Values estimated by a neural network for possibly hypothetical materials (not simulated directly)

Calculations on ordered In0.5Al0.5F2(111) in No. 140 (from the bulk band edges) with ML-hybrid DFT (HSE06) yield an electron affinity χ of 2.60 eV.
With ML-DFT (r2SCAN), we obtain for Gd2Cr3O12(111) in No. 32 (from the bulk band edges) an electron affinity χ of 5.44 eV.